Learned estimates of DFT results for real and hypothetical materials

## Rb2PtCl6 (111)/MgRh2O4 (111) junction
ML-r2SCAN+rVV10 results
smallest cross-interface atomic separation: 2.31 angstrom

## RuB2 (001)/RuSi (110) junction
ML-r2SCAN+rVV10 results
smallest cross-interface atomic separation: 2.08 angstrom

## P-3m1 ZrTe2(0001) on Fm-3m CeO2(110)
ML-r2SCAN+rVV10 results
smallest cross-interface atomic separation: 3.36 angstrom

## MgI2 (01-11)/AgScSe2 (0001) junction
ML-r2SCAN+rVV10 results
smallest cross-interface atomic separation: 2.73 angstrom

## Fd-3m PrMg2(100) on P21 Te2O5(10-1), fit 4
ML-r2SCAN+rVV10 results
smallest cross-interface atomic separation: 1.91 angstrom

## LiCl (100)/KLaTe2 (0001) junction
ML-r2SCAN+rVV10 results
smallest cross-interface atomic separation: 3.13 angstrom

## Nb3Si (100)/Sr4As2O (110) junction
ML-r2SCAN+rVV10 results
smallest cross-interface atomic separation: 2.48 angstrom

## Pmc21 ScAlN2(100) [wurtzite (11-20)] on P63/mmc InSe(0001), fit 2
ML-r2SCAN+rVV10 results
smallest cross-interface atomic separation: 2.90 angstrom

## Ga2AsP (001) [zincblende (100)]/GaAs (110) junction
ML-r2SCAN+rVV10 results
smallest cross-interface atomic separation: 2.38 angstrom

## NbAs (001)/AgCu2PS4 (110) junction
ML-r2SCAN+rVV10 results
smallest cross-interface atomic separation: 2.38 angstrom

## AlGaAs2 (001) [zincblende (100)]/Y3TaO7 (100) junction
ML-r2SCAN+rVV10 results
smallest cross-interface atomic separation: 1.87 angstrom

## BaF2 (110)/MgO (100) junction, coincidence cell 2
ML-r2SCAN+rVV10 results
smallest cross-interface atomic separation: 2.14 angstrom

## KErS2 (0001)/NiSi2 (111) junction
ML-r2SCAN+rVV10 results
smallest cross-interface atomic separation: 3.39 angstrom

## AlN (10-10)/Lu (10-11) junction, coincidence cell 4
ML-r2SCAN+rVV10 results
smallest cross-interface atomic separation: 2.26 angstrom

## TiO2 (100) [P42/mnm]/BaGeF6 (11-20) junction
ML-r2SCAN+rVV10 results
smallest cross-interface atomic separation: 2.12 angstrom

## Ta2C (0001)/WB2 (0001) junction, coincidence cell 2
ML-r2SCAN+rVV10 results
smallest cross-interface atomic separation: 2.66 angstrom

## NaF (100)/Au2O3 (110) junction
ML-r2SCAN+rVV10 results
smallest cross-interface atomic separation: 2.10 angstrom

## P3221 SiO2(10-10) on Pm-3m ZrIr3(111)
ML-r2SCAN+rVV10 results
smallest cross-interface atomic separation: 1.99 angstrom

## KMgH3 (110)/ZnCN2 (110) junction
ML-r2SCAN+rVV10 results
smallest cross-interface atomic separation: 1.66 angstrom

## R-3m RbYS2(10-14) on Fd-3m LiZn(100)
ML-r2SCAN+rVV10 results
smallest cross-interface atomic separation: 2.33 angstrom

## ScSe (100)/Ni (110) junction
ML-r2SCAN+rVV10 results
smallest cross-interface atomic separation: 2.36 angstrom

## MgO (100)/Y2C (0001) junction
ML-r2SCAN+rVV10 results
smallest cross-interface atomic separation: 2.71 angstrom

## YMg (110)/Si (111) junction, coincidence cell 4
ML-r2SCAN+rVV10 results
smallest cross-interface atomic separation: 2.68 angstrom

## BaCO3 (001)/Te2O5 (001) junction
ML-r2SCAN+rVV10 results
smallest cross-interface atomic separation: 2.28 angstrom